ML estimates for materials that may not exist

Within ML-r2SCAN+U, Fe2LaSr3O9 (P-3m1, no. 164) is found to have a C44 of 68.0 GPa.
Rh2Sr3Y2 (C2/m, no. 12) was studied in ML-r2SCAN, where its C44 equals 18.1 GPa.
Within ML-r2SCAN+rVV10, C14H26AuF6N10Ni2O4Se (P-1) is found to have a C44 of 7.9 GPa.
Ru3Zn3Zr6O11 (Cmcm, no. 63) was studied in ML-r2SCAN, where its C44 equals 66.3 GPa.
Within ML-r2SCAN, YLaC (P2_12_12_1, no. 19) is found to have a C44 of 22.1 GPa.
TlScO2 (R-3m) was studied in ML-r2SCAN+rVV10, where its C44 equals 35.0 GPa.
Within ML-r2SCAN, CuPt5P (P4/mmm, no. 123) is found to have a C44 of 64.3 GPa.
Within ML-r2SCAN, Nd3Zn3Si3Ir (Cmmm, no. 65) is found to have a C44 of 64.4 GPa.